Q: What does an ML model of the study of adsorption in HSE06+D4 (starting from r2SCAN's structures) give for the Co2Al5(0001) surface [P63/mmc, hexagonal]?
A: The ΔE_ads(CO) at the HSE06-D4 level is -1.37 eV.

Task: estimate the ML-r2SCAN+U+rVV10 result for Sc2Cr3Ga5O15 [R32, rhombohedral].
Answer: K0 209 GPa